Values estimated by a neural network for possibly hypothetical materials (not simulated directly):

[ML-DFT-r2SCAN] Ba7Cl2Br12 (#174): maximum longitudinal g coefficient = 72 mV m/N